Surrogate-model predictions

Formula & Theory & Remark & Work of separation W$_{sep}$ [J m⁻²] \\
\hline
δ-NbN(100)/hexagonal MgB$_2$(10$\bar{1}$1) interface & ML-r2SCAN+rVV10 & - & 1.96 \\
tetragonal Zr$_3$Te(110)/tetragonal AlGaAs$_2$(112) [zincblende (110)] interface & ML-r2SCAN+rVV10 & this method failed a lab check: work of separation & 3.15 \\
orthorhombic Rh$_2$O$_3$(010)/pyrochlore Gd$_2$Sn$_2$O$_7$(110) interface & ML-r2SCAN+rVV10 & - & 1.3 \\
Fm-3m Rh(110) on I41/amd Mo2N(101) & ML-r2SCAN+rVV10 & - & 5.61 \\
cubic Ir(110)/orthorhombic perovskite NaMgF$_3$(001) interface & ML-r2SCAN+rVV10 & this method failed a lab check: work of separation & 0.9 \\
rhombohedral LaCuO$_3$(01$\bar{1}$2)/tetragonal YSi$_2$(001) interface & ML-r2SCAN+rVV10 & - & 6 \\
P63/mmc ZrNi3(0001) on Pm-3m RbCaF3(100) & ML-r2SCAN+rVV10 & this method failed a lab check: work of separation & 1.07 \\
monoclinic Pd$_5$B$_2$(100)/monoclinic ScAl$_3$N$_4$(010) [wurtzite (11-20)] interface & ML-r2SCAN+rVV10 & this method failed a lab check: work of separation & 2.24 \\
cubic PdCu$_3$(110)/rhombohedral Ni$_3$Se$_2$(01$\bar{1}$2) interface & ML-r2SCAN+rVV10 & - & 1.89 \\
Fm-3m SrF2(110) on I4mm Pb2ZrTiO6(110) [perovskite (100)] & ML-r2SCAN+rVV10 & - & 1.41 \\
NbN(100) [Fm-3m] grown on RbLaS2(10-14) [R-3m] & ML-r2SCAN+rVV10 & this method failed a lab check: work of separation & 0.83 \\
enargite-type Cu$_3$PSe$_4$(010)/orthorhombic BaZnOS(010) interface & ML-r2SCAN+rVV10 & - & 0.67 \\
cubic ZrN(100)/B2 TbMg(110) interface & ML-r2SCAN+rVV10 & - & 1.91 \\
orthorhombic YSi(111)/trigonal Ni$_2$In$_3$(10$\bar{1}$0) interface & ML-r2SCAN+rVV10 & - & 2.39 \\
bcc Nb(110)/cubic ScPtSb(100) interface & ML-r2SCAN+rVV10 & this method failed a lab check: work of separation & 2.52 \\
orthorhombic BaSi$_2$O$_5$(100)/rhombohedral KErTe$_2$(0001) interface & ML-r2SCAN+rVV10 & - & 1.04 \\